{"compound": "Ba₉Bi₁₂CoMgRh₇", "space_group": "No. 38", "method": "ML-r2SCAN+rVV10", "mean atomic volume [A^3/atom]": 29.9}
{"compound": "CrMnPt₃RuTi₂", "space_group": "No. 225", "method": "ML-r²SCAN", "ε″ (interband, 1 eV)": 35.4}
{"compound": "Cr₂GeNi₃O₁₁", "space_group": "No. 2", "method": "ML-r2SCAN+U", "lowest energy among non-FM spin configurations, referenced to FM [meV per magnetic atom]": -12}
{"compound": "Ba4Ni6F19", "space_group": "I23", "method": "ML-r²SCAN", "volume-specific absorption cross-section σ_abs/V of a small sphere in H₂O (700–1350 nm) [μm²/μm³]": 3.16}